Estimates for ideal, clean interfaces

At the ML-estimated r2SCAN+rVV10 level, rhenium(10-10) [P63/mmc] deposited on CaMg2Sb2(0001) [P-3m1] (remark: this method failed a lab check: work of separation) shows an interfacial work of separation of 1.96 J/m^2.
According to ML-estimated r2SCAN+rVV10, I4/mcm Ta5Si3(110) on F-43m ZrCoBi(110) (remark: this method failed a lab check: work of separation) has an interfacial work of separation of 3.11 J/m^2.
At the ML-estimated r2SCAN+rVV10 level, VNi3(001) [I4/mmm] deposited on calcium(100) [Fm-3m] shows an interfacial work of separation of 2.36 J/m^2.
At the ML-estimated r2SCAN+rVV10 level, Pnma PdGe(101) on Fm-3m TiN(100) shows an interfacial work of separation of 1.34 J/m^2.
According to ML-estimated r2SCAN+rVV10, zinc diselenide (110) [Pa-3] deposited on zinc orthostannate (010) [Imma] [spinel (110)] has an interfacial work of separation of 0.75 J/m^2.
At the ML-estimated r2SCAN+rVV10 level, Pd3B(001) [Pnma] deposited on gallium nitride (11-20) [P63mc] (remark: this method failed a lab check: work of separation) shows an interfacial work of separation of 2.06 J/m^2.
At the ML-estimated r2SCAN+rVV10 level, LaCu2(0001) [P6/mmm] deposited on ScRh3(111) [Pm-3m] shows an interfacial work of separation of 3.29 J/m^2.
At the ML-estimated r2SCAN+rVV10 level, Pd3Sn(111) [Pm-3m] deposited on disilicon dinitride oxide (010) [Cmc21] (remark: this method failed a lab check: work of separation) shows an interfacial work of separation of 1.68 J/m^2.